Machine-learning estimates, not calculations

A zirconium–manganese defect pair (Zr_Al–Mn_Al) in w-AlN was studied in ML-estimated HSE06, where its pairing energy (energy released on pairing) for neutral defects equals 3.06 eV.
Within estimated HSE06, As on In's site next to Zn on Ga's site in InGaZnO4 (P2/m) (an ordered alloy) is found to have a pairing energy (energy released on pairing) for neutral defects of 2.31 eV.
Within surrogate HSE06, a vacancy–arsenic defect pair (Vac_O–As_Si) in zircon-type ZrSiO4 is found to have a pairing energy (energy released on pairing) for neutral defects of 2.2 eV.
Within estimated HSE06, a fluorine–calcium defect pair (F_O–Ca_Si) in α-quartz SiO2 (remark: shallow levels aren't counted) is found to have a donor level (0/+) above Ev of 1.38 eV.
Within ML-estimated HSE06, La on Al's site next to Sc on Al's site in alpha-Al2O3 (R-3c) (remark: shallow levels aren't counted) is found to have a double donor level (+/2+) above Ev of 0.34 eV.
Migration of the chromium interstitial in α-quartz GeO2 (q = +4) was studied in ML-predicted HSE06, where its migration barrier equals 1.07 eV.
A copper–lithium defect pair (Cu_i–Li_Hf) in monoclinic HfO2 was studied in ML-HSE06 (remark: shallow levels aren't counted), where its donor level (0/+) below Ec equals 4.84 eV.
Within ML-estimated HSE06, aluminum-vacancy-assisted migration of aluminum-site gallium in zinc-blende AlAs (q = -3) is found to have a migration barrier of 2.04 eV.
A zinc–boron defect pair (Zn_Y–B_Y) in cubic Y2O3 was studied in ML-HSE06 (remark: shallow levels aren't counted), where its double donor level (+/2+) above Ev equals 0.7 eV.
Within ML-estimated HSE06, Ga on Sb's site next to interstitial vanadium (V, which isn't a vacancy) in zinc-blende GaSb (F-43m) is found to have a pairing energy (energy released on pairing) for Ga_Sb²⁻ + vanadium_i⁺ ⇌ (Ga_Sb–vanadium_i)⁻ of 0.94 eV.
Sr on Ti's site next to interstitial N in anatase TiO2 (I41/amd) was studied in ML-HSE06, where its pairing energy (energy released on pairing) for Sr_Ti²⁻ + N_i⁰ ⇌ (Sr_Ti–N_i)²⁻ equals 0.29 eV.
Within ML-HSE06, a tantalum–nitrogen defect pair (Ta_Zr–N_O) in Hf1 O4 Zr1 (Pc) (an ordered alloy) is found to have a pairing energy (energy released on pairing) for N_O³⁺ + Ta_Zr⁺ ⇌ (N_O–Ta_Zr)⁴⁺ of -0.36 eV.